Estimated by a model fitted to DFT

[ML-predicted DFT-HSE06] cubic In2O3, P_In-P_In complex: binding energy Eb for P_In^{2+} + P_In^{2+} → (P_In–P_In)^{4+} (energy released on pairing) = 0.08 eV
[ML-estimated DFT-HSE06] tetragonal HfSiO4 [I4_1/amd, #141], P_Hf-Te_O complex: binding energy Eb for P_Hf^{1+} + Te_O^{4+} → (P_Hf–Te_O)^{5+} (energy released on pairing) = 0.52 eV